# ML estimates for materials that may not exist

With ML-r2SCAN shifted to the HSE06 gap, we obtain for SrF4 (space group R-3m) a refractive index extrapolated to infinite wavelength of 2.01.
Calculations on Ba6HfPbO10 (space group P-3c1) with ML-r2SCAN shifted to the HSE06 gap yield a refractive index extrapolated to infinite wavelength of 2.00.
With ML-r2SCAN+rVV10 shifted to the HSE06 gap, we obtain for triclinic C20H28N8Rb2NiO6 (space group P-1) a refractive index extrapolated to infinite wavelength of 1.65.
Calculations on KNa4GeP3 (space group Pnma) with ML-r2SCAN+rVV10 shifted to the HSE06 gap yield a refractive index extrapolated to infinite wavelength of 2.56.
With ML-r2SCAN shifted to the HSE06 gap, we obtain for trigonal NaAlPtF6 (space group P-31c) a refractive index extrapolated to infinite wavelength of 1.518.
Calculations on triclinic Fr6Ac2ThAg2F18 (space group P-1) with ML-r2SCAN shifted to the HSE06 gap yield a refractive index extrapolated to infinite wavelength of 1.560.
Calculations on hexagonal CsPbP (space group P63mc) with ML-r2SCAN shifted to the HSE06 gap yield a refractive index extrapolated to infinite wavelength of 3.07.
With ML-r2SCAN+rVV10 shifted to the HSE06 gap, we obtain for monoclinic C15H9BrVO3 (space group C2/m) a refractive index extrapolated to infinite wavelength of 1.87.
Calculations on triclinic C6H5Cl3Te (space group P-1) with ML-r2SCAN+rVV10 shifted to the HSE06 gap yield a refractive index extrapolated to infinite wavelength of 2.04.
Calculations on rhombohedral Cs3Fr(NO3)4 (space group R32) with ML-r2SCAN shifted to the HSE06 gap yield a refractive index extrapolated to infinite wavelength of 1.581.
With ML-r2SCAN+rVV10 shifted to the HSE06 gap, we obtain for triclinic AgSeO3 (space group P-1) a refractive index extrapolated to infinite wavelength of 2.43.
With ML-r2SCAN+rVV10 shifted to the HSE06 gap, we obtain for C12H14Br2N2PdS (space group P-1) a refractive index extrapolated to infinite wavelength of 1.91.